O6PbRa2Ti (Amm2, No. 38), (111) surface / ML-DFT-r2SCAN / ionization energy 4.80 eV
LuO8ScTa2 (P2, No. 3), (120) surface / ML-DFT-r2SCAN / surface energy 1.34 J/m2